Task: estimate the ML-r2SCAN+rVV10 result for CuZn(110) on LaScO3(010) (remark: this method failed a lab check).
Answer: separation work 1.31 J/m²

Task: estimate the ML-r2SCAN+rVV10 result for CoAl(110) on NiSi2(111) (fluorite structure) (remark: this method failed a lab check).
Answer: separation work 3.00 J/m²

Task: estimate the ML-r2SCAN+rVV10 result for CuPd(110) on WB(112) (remark: this method failed a lab check).
Answer: separation work 3.83 J/m²

Task: estimate the ML-r2SCAN+rVV10 result for Ga(010) on MgF2(101) (remark: this method failed a lab check).
Answer: separation work 0.37 J/m²

Task: estimate the ML-r2SCAN+rVV10 result for Pd(001) on Ti-ended TiB2(0001) (remark: this method failed a lab check).
Answer: separation work 5.81 J/m²

Task: estimate the ML-r2SCAN+rVV10 result for Hf(0001) on Zr-ended SrZrO3(010) (remark: this method failed a lab check).
Answer: separation work 2.04 J/m²

Q: What does ML-r2SCAN+rVV10 give for Ta(110) on InTaO4(010) (remark: this method failed a lab check)?
A: The separation work is 2.76 J/m².

Task: estimate the ML-r2SCAN+rVV10 result for Pb(111) on NiSi(011) (MnP structure) (remark: this method failed a lab check).
Answer: separation work 1.43 J/m²